Properties predicted by machine learning for materials that may not exist (not calculations)

HgSc₂Te₄ (space group Pnma, No. 62) was studied in ML-r2SCAN+rVV10, where its shear modulus equals 20 GPa.
Within ML-r2SCAN with HSE06's shift, Al$_{2}$O$_{3}$-HfO$_{2}$-La$_{2}$O$_{3}$ glass (molar ratio 63.3:33.3:3.3) (remark: a learned potential made the glass; this method failed a lab check) is found to have an estimated Tauc gap of 6.1 eV.